Calculated results with some random noise added

[approximate HSE06] bixbyite Y2O3, Hf replacing an Y atom beside Ge in place of one Y atom: binding energy with the Fermi level at mid-gap = -0.42 eV
[approximate HSE06] HfZrO4 [Pc], one Al atom in place of a host Zr atom adjacent to substitutional N on the O site, an ordered alloy: binding energy, neutral complex from neutral partners = 1.79 eV
[approximate HSE06] MgO [Fm-3m], Li on Mg's site next to Li on Mg's site: defect-pair binding energy for Li_Mg(0) + Li_Mg(0) → Li_Mg–Li_Mg(0) = 0.31 eV
[approximate HSE06] wurtzite ZnO, aluminum atom occupying a zinc site paired with a tin atom occupying a zinc site: charge-neutral pair binding energy = 0.25 eV
[approximate HSE06] InGaZnO4 [P2/m], Mg on Zn's site next to N on O's site, an ordered alloy (remark: Mg_Zn–N_O(+5) has rearranged away from the named sites; Mg_Zn–N_O(+5) may not be converged; N_O(+5) may not be converged): binding energy with the Fermi level at the valence band's top = -0.63 eV
[approximate HSE06] hafnon, HfSiO4, nearest-neighbour pair of a single O vacancy and a vacancy left by a missing O atom: binding energy (positive if they attract) (v_O(-2) + v_O(-2) → v_O–v_O(-4)) = -0.06 eV
[approximate HSE06] diamond cubic Si [Fd-3m], complex of B on the Si site and a missing Si atom: reaction energy gain for B_Si(-1) + v_Si(0) → B_Si–v_Si(-1) = -0.11 eV
[approximate HSE06] polar orthorhombic HfO2 [Pca21], F_O-Sc_Hf pair: binding energy (positive if they attract) (F_O(-1) + Sc_Hf(-1) → F_O–Sc_Hf(-2)) = 0.23 eV
[approximate HSE06] hexagonal GaN, O replacing a N atom paired with the N vacancy: complex binding energy for total charge +1 = -0.32 eV
[approximate HSE06] 4H-SiC [P63mc], Sc_Si-V_C complex: binding energy for Sc_Si(-1) + v_C(0) → Sc_Si–v_C(-1) = 2.35 eV
[approximate HSE06] orthorhombic Si2N2O, Al on Si's site next to O on N's site: pair binding energy for a Fermi level at the valence band's top = 0.57 eV
[approximate HSE06] BN [F-43m], nearest-neighbor pair of an extra, interstitial H atom and O at a N site: binding energy of the pair in charge state +2 = -0.43 eV
[approximate HSE06] low quartz (SiO2), Sn_Si substitutional defect and one Cu atom in an interstitial position on neighbouring sites (remark: the host may rearrange around Sn_Si–Cu_i(-1); the host may rearrange around Cu_i(-1)): binding energy (positive if they attract) (Sn_Si(0) + Cu_i(-1) → Sn_Si–Cu_i(-1)) = 2.86 eV
[approximate HSE06] quartz-type GeO2, hafnium at a germanium site beside a Hf_Ge substitution: binding energy of the neutral pair = -0.34 eV
[approximate HSE06] cubic InP [F-43m], complex of N replacing a P atom and a vacancy on the In site (remark: N_P–v_In can rearrange into a lower defect; v_In can rearrange into a lower defect): energy lowering upon pairing, N_P(0) + v_In(-2) → N_P–v_In(-2) = -0.04 eV
[approximate HSE06] tungstenite (WS2) [P63/mmc], Re substituting for W beside a C atom occupying a S site (remark: the donor level of Re_W is probably too deep): binding energy (positive if they attract) (Fermi level at mid-gap) = 0.64 eV
[approximate HSE06] monoclinic ZrO2 [P21/c], Ge on Zr's site next to interstitial O: pair binding energy for a Fermi level at the host's own trapped hole's level = 0.62 eV
[approximate HSE06] alpha-Al2O3, Si-on-Al substitution with a single Zn atom replacing Al as its nearest neighbour: pair binding energy for a Fermi level at the valence band's top = -0.29 eV